Properties predicted by machine learning for possibly hypothetical materials:

A F dopant on an O site (FO) in Ga4BaO7 (#31) was studied in ML-DFT-HSE06 (remark: further charges may be stable), where its ε(+/0) − E_v equals 4.3 eV. Ti6Fe2O15 (#25) was studied in ML-HSE06, on the structure from r2SCAN+U, where its electronic dielectric constant equals 5.5. Within ML-DFT-r2SCAN, crystalline V3CdN4/a-ZrO2, interfacial oxygen 2 nm⁻² (remark: a learned potential made the glass) is found to have a work of separation W_sep without relaxation of 3.0 J/m2. La2PtIrB2N2 (P4/nmm) was studied in ML-DFT-r2SCAN, where its predicted E_g equals 0.0 eV. Within ML-r2SCAN+U, SnCdZrMgO6 (#2) is found to have a bulk modulus B_0 of 159 GPa. Within ML-r2SCAN+rVV10, the InCuBr2(312) surface (#122) is found to have a surface energy per unit area of 0.2 J/m2. Zr3Si2 (#127) was studied in ML-DFT-r2SCAN, where its resistivity ρ at 300 K equals 34 micro-ohm cm. Within ML-HSE06 + SOC, the indium arsenide/MgS0.125Se0.75Te0.125 interface on a (001) AlAs0.375Sb0.625 substrate (remark: this method failed a lab check) is found to have a conduction band lineup (MgS0.125Se0.75Te0.125 measured from InAs) of 1.3 eV. Within ML-DFT-r2SCAN, PdIr on amorphous Al2O3 (remark: a learned potential made the glass) is found to have a work of separation W_sep without relaxation of 1.1 J/m2. In0.25Ga0.75P/Al0.375Ga0.625As0.75Sb0.25 on Ge(110) was studied in ML-HSE06 + SOC (remark: this method failed a lab check), where its conduction band lineup (Al0.375Ga0.625As0.75Sb0.25 measured from In0.25Ga0.75P) equals 0.0 eV. Within ML-DFT-r2SCAN, amorphous SiO2/HfO2 with an oxide layer of 75% Sn and 25% In (remark: a learned potential made the glass; this method failed a lab check; the HfO2 is largely crystalline) is found to have a ΔV_T of -0.04 V. Within ML-DFT-HSE06, NaRaCaYTe4 (P-1) is found to have a predicted E_g of 2.0 eV.